Formula, Space group, Case, Functional, Remark, (0/−1) thermodynamic transition level above the valence band edge [eV]
C-type lutetium sesquioxide, -, nitrogen replacing oxygen (N(O)), ML-HSE, further charges may be stable, 2.36
PbTiO3, P4mm, interstitial H, ML-DD-RSH-CAM, further charges may be stable, 3.43
BiSb₇Te₁₂, C2/m, nitrogen replacing tellurium (N(Te)), ML-r2SCAN+rVV10 with HSE06 band edges, further charges may be stable, 0.00
AgReF₆ (silver rhenium fluoride), R3̄, native fluorine interstitial (Fᵢ), ML-r2SCAN with HSE06 band edges, further charges may be stable, 1.06
SnAs₂F₁₀, C2/c, native fluorine interstitial (Fᵢ), ML-HSE, further charges may be stable, 2.20
MgIn₂SnAs₄ (magnesium indium tin arsenide), I4̄2m, aluminum replacing tin (Al(Sn)), ML-r2SCAN+rVV10 with HSE06 band edges, further charges may be stable, 0.01
plumbic oxide (PbO₂), P3₂21, zirconium replacing lead (Zr(Pb)), ML-HSE, further charges may be stable, 2.38
ZnGe₈TeSe₆O₂, Cm, oxygen monovacancy (V(O)), ML-HSE, further charges may be stable, 0.78
BaGaSnH (barium gallium tin hydride), P3m1, lanthanum replacing barium (La(Ba)), ML-DD-RSH-CAM, further charges may be stable, 0.96
CaGeN2, I-42d, V on Ge's site, ML-HSE, further charges may be stable, 2.99
SrMg₂Bi₂ intermetallic, P3̄m1, lithium replacing strontium (Li(Sr)), ML-HSE, further charges may be stable, 0.01
FrPaS₃ (francium protactinium sulfide), Pm3̄m, tin replacing protactinium (Sn(Pa)), ML-r2SCAN+rVV10 with HSE06 band edges, further charges may be stable, 1.09
LaVO4, P21/c, Mn on V's site, ML-r2SCAN with HSE06 band edges, further charges may be stable, 3.08
CZSiS (Cu₂ZnSiS₄), Pmn2₁, aluminum replacing silicon (Al(Si)), ML-r2SCAN with HSE06 band edges, further charges may be stable, 0.14
Li3NbSe4, Pmn21, N on Se's site, ML-HSE, further charges may be stable, 0.74
ruthenium tetraphosphide (RuP₄), P1̄, germanium replacing phosphorus (Ge(P)), ML-HSE, further charges may be stable, 0.32
AgNb₂PS₁₀, C2/c, silver-on-sulfur antisite defect (Ag(S)), ML-HSE, further charges may be stable, 1.25
hafnium(IV) sulfide (HfS₂), P6₃/mmc, nickel replacing hafnium (Ni(Hf)), ML-HSE, further charges may be stable, 0.63
GaP, F-43m, Al on P's site, ML-r2SCAN with HSE06 band edges, further charges may be stable, 0.76
boron trisulfide (B₂S₃), Pbcn, native boron interstitial (Bᵢ), ML-r2SCAN with HSE06 band edges, further charges may be stable, 2.21
Ag₃SbSe₂S₂, C2, interstitial hydrogen atom (Hᵢ), ML-HSE, further charges may be stable, 0.95
ScAl₃Ag₄Se₄O₄, P1̄, silver monovacancy (V(Ag)), ML-r2SCAN+rVV10 with HSE06 band edges, further charges may be stable, 0.14
bismuth tungsten oxide (Bi₂WO₆), P2/c, bismuth-on-tungsten antisite defect (Bi(W)), ML-HSE, further charges may be stable, 0.68
Ba₄Hf₃O₁₀ (barium hafnium oxide), I4/mmm, aluminum replacing hafnium (Al(Hf)), ML-HSE, further charges may be stable, 0.81